Q: What does an ML model of the study of a defect (r2SCAN+rVV10, against HSE06's band edges) give for C on O's site in As4O6 (Fd-3m) (remark: further charges may be stable)?
A: The defect formation energy (DFE) with E_F at the center of the band gap, under defect-favoring growth conditions is 4.64 eV.

Q: What does ML-r2SCAN with HSE06 band edges give for a Cd vacancy (VCd) in BeCdSe2 (Pna2_1, No. 33) (in the growth that favours it most) (remark: further charges may be stable)?
A: The formation energy (E_F = E_g/2) is 0.87 eV.

Q: What does ML-r2SCAN with HSE06 band edges give for antisite B on the Se sublattice (BSe) in Cu2YBSeO3 (Cm, No. 8) (in the growth that favours it most) (remark: further charges may be stable)?
A: The formation energy (E_F = E_g/2) is 5.20 eV.

Task: estimate the ML-r2SCAN+rVV10 with HSE06 band edges result for a Br dopant on a S site (BrS) in YCsS2 (R-3m, No. 166) (in the growth that favours it most) (remark: further charges may be stable).
Answer: formation energy (E_F = E_g/2) -0.49 eV

Task: estimate the ML-r2SCAN with HSE06 band edges result for a F dopant on a S site (FS) in Zn3MgS4 (P-43m, No. 215) (in the growth that favours it most) (remark: further charges may be stable).
Answer: formation energy (E_F = E_g/2) 1.32 eV

Task: estimate the ML model of the study of a defect (r2SCAN, against HSE06's band edges, with one trapped carrier's self-interaction removed) result for Al on Ti's site in Zn2Ti3O8 (P4332) (remark: further charges may be stable).
Answer: defect formation energy (DFE) with E_F at the center of the band gap, under defect-favoring growth conditions 0.75 eV

Task: estimate the ML-r2SCAN with HSE06 band edges result for a Cl dopant on an O site (ClO) in La2SrO4 (Fd-3m, No. 227) (in the growth that favours it most) (remark: further charges may be stable).
Answer: formation energy (E_F = E_g/2) -0.58 eV

Q: What does ML-r2SCAN with HSE06 band edges give for a Zr dopant on a Dy site (ZrDy) in Dy2O3 (dysprosium oxide) (C2/m, No. 12) (in the growth that favours it most) (remark: further charges may be stable)?
A: The formation energy (E_F = E_g/2) is -1.20 eV.

Task: estimate the ML model of the study of a defect (r2SCAN, against HSE06's band edges) result for a Na dopant on a Zn site (NaZn) in ZnTiO3 (zinc metatitanate) (R-3, No. 148) (remark: further charges may be stable).
Answer: defect formation energy (DFE) with E_F at the center of the band gap, under defect-favoring growth conditions 0.37 eV

Q: What does ML-r2SCAN with HSE06 band edges give for antisite Sc on the Ra sublattice (ScRa) in ScCuRa2O4 (P4/mmm, No. 123) (in the growth that favours it most) (remark: further charges may be stable)?
A: The formation energy (E_F = E_g/2) is 2.84 eV.

Q: What does an ML model of the study of a defect (r2SCAN, against HSE06's band edges, with one trapped carrier's self-interaction removed) give for a F dopant on an O site (FO) in Ga2O3 (gallium oxide) (C2/m, No. 12) (remark: further charges may be stable)?
A: The defect formation energy (DFE) with E_F at the center of the band gap, under defect-favoring growth conditions is -0.89 eV.

Q: What does ML-r2SCAN with HSE06 band edges give for a Co dopant on a Hg site (CoHg) in HgMgSi2P4 (I-4, No. 82) (in the growth that favours it most) (remark: further charges may be stable)?
A: The formation energy (E_F = E_g/2) is 1.51 eV.

Q: What does ML-r2SCAN with HSE06 band edges give for an In vacancy (VIn) in CoIn2CaSbS7 (P4_122, No. 91) (in the growth that favours it most) (remark: further charges may be stable)?
A: The formation energy (E_F = E_g/2) is 1.06 eV.

Task: estimate the ML-r2SCAN with HSE06 band edges result for a N dopant on an O site (NO) in HgTiP2O8 (P-31m, No. 162) (in the growth that favours it most) (remark: further charges may be stable).
Answer: formation energy (E_F = E_g/2) 3.97 eV

Q: What does ML-r2SCAN with HSE06 band edges give for an Ag dopant on a Zn site (AgZn) in Zn4MnSr3As4F4 (Pna2_1, No. 33) (in the growth that favours it most) (remark: further charges may be stable)?
A: The formation energy (E_F = E_g/2) is -0.08 eV.

Q: What does ML-r2SCAN+rVV10 with HSE06 band edges give for a Pt dopant on a W site (PtW) in WSe2 (tungsten diselenide) (P6_3/mmc, No. 194) (in the growth that favours it most) (remark: further charges may be stable)?
A: The formation energy (E_F = E_g/2) is 2.89 eV.

Q: What does ML-r2SCAN+rVV10 with HSE06 band edges give for V on Mo's site in ZnMoTeO6 (P21212) (in the growth that favours it most) (remark: further charges may be stable)?
A: The formation energy (E_F = E_g/2) is 1.09 eV.

Task: estimate the ML-r2SCAN with HSE06 band edges result for an Al dopant on a Sr site (AlSr) in SnPtSr2O6 (P2_1/c, No. 14) (in the growth that favours it most) (remark: further charges may be stable).
Answer: formation energy (E_F = E_g/2) 2.79 eV

Q: What does ML-r2SCAN+rVV10 with HSE06 band edges give for an As vacancy (VAs) in Ga3AlCa8As10 (Imm2, No. 44) (in the growth that favours it most) (remark: further charges may be stable)?
A: The formation energy (E_F = E_g/2) is 1.08 eV.

Q: What does ML-r2SCAN with HSE06 band edges give for a Mg vacancy (VMg) in Bi2Mg3Si3O12 (Ima2, No. 46) (in the growth that favours it most) (remark: further charges may be stable)?
A: The formation energy (E_F = E_g/2) is 0.38 eV.

Task: estimate the ML-r2SCAN with HSE06 band edges result for La on Ba's site in BaSrAlTaO6 (P-1) (in the growth that favours it most) (remark: further charges may be stable).
Answer: formation energy (E_F = E_g/2) -1.25 eV

Q: What does ML-r2SCAN+rVV10 with HSE06 band edges give for interstitial Sn in SnTe (Fm-3m) (in the growth that favours it most) (remark: further charges may be stable)?
A: The formation energy (E_F = E_g/2) is 2.05 eV.

Q: What does an ML model of the study of a defect (r2SCAN, against HSE06's band edges, with one trapped carrier's self-interaction removed) give for Rb on Ba's site in Ba2HfO4 (P42/ncm) (remark: further charges may be stable)?
A: The defect formation energy (DFE) with E_F at the center of the band gap, under defect-favoring growth conditions is -0.53 eV.

Q: What does ML-r2SCAN with HSE06 band edges give for a S dopant on a P site (SP) in cubic magnesium phosphide (in the growth that favours it most) (remark: further charges may be stable)?
A: The formation energy (E_F = E_g/2) is -0.17 eV.